Within ML-r2SCAN+rVV10, C₆H₅NaN₂O₂S (P2₁/c, monoclinic) is found to have a conduction-band effective mass of 6.4 m₀. PuY3In2Se6 (P-1) was studied in ML-r²SCAN, where its ε_elec from r2SCAN equals 8.5. amorphous La₀.₅₉Bi₀.₄₁O₁.₅ was studied in ML-r2SCAN+rVV10 (remark: a learned potential made the glass), where its formation energy equals -2.70 eV/atom. LaCoSb₃ (Pbcm, orthorhombic) was studied in ML-r²SCAN, where its compression modulus equals 72 GPa. AcGa₅Mo₆C₃ (Pm, monoclinic) was studied in ML-r²SCAN, where its electron-phonon resistivity at 300 K equals 96 micro-ohm cm. Within ML-PBEsol, a (041)-oriented surface of Fe₂AlB₂ MAB phase is found to have a vacuum work function of 4.94 eV. A native barium interstitial (Baᵢ) in Ba₂HfO₄ (I4/mmm, tetragonal) (in the growth that favours it most) was studied in ML-r2SCAN with HSE06 band edges (remark: further charges may be stable), where its formation energy for EF in the middle of the band gap equals 2.40 eV. Within ML-r²SCAN, a (110)-oriented surface of gallium vanadate (P2₁/c, monoclinic) is found to have an ionization potential (IP) of 8.62 eV. Within ML-r²SCAN, the (12-1) surface of Rh3W11C (P-1) is found to have a γ_surf of 3.11 J m-2. amorphous Al₂O₃-doped TiO₂ (11.1 mol% Al₂O₃) was studied in ML-r2SCAN+rVV10 (remark: a learned potential made the glass), where its ρ equals 3.80 g/cm^3. Within ML-r²SCAN, SrNa4Sb2 (R-3m) is found to have a predicted bandgap of 1.29 eV. CuTeO₄·5H₂O (P1̄, triclinic) was studied in ML-r2SCAN+rVV10, where its conduction-band effective mass equals 18.4 m₀. Within ML-r²SCAN, Ba₆RhAg (R3̄, rhombohedral) is found to have a G-modulus of 6.5 GPa. amorphous Al₂O₃-SrO-TiO₂ (27.6 mol% SrO and 9.8 mol% TiO₂, balance Al₂O₃) was studied in ML-r²SCAN (remark: a learned potential made the glass), where its static dielectric constant equals 9.6. Au2ThBr4Cl2 (P42/mnm) was studied in ML-r²SCAN, where its high-frequency relative permittivity equals 3.95. a Pt₃In/Cd₂SeTe (001) Schottky junction was studied in ML-r²SCAN, where its interface energy per unit area equals 0.68 J m-2.